Task: estimate the ML-HSE06 result for a (001) slab of MgBaP3O2N5 (P21/c, no. 14) (from the bulk band edges).
Answer: ionization potential 5.90 eV

Q: What does ML-HSE06 give for a (112) slab of Hf2Sr3O7 (I4/mmm, no. 139) (from the bulk band edges)?
A: The ionization potential is 5.11 eV.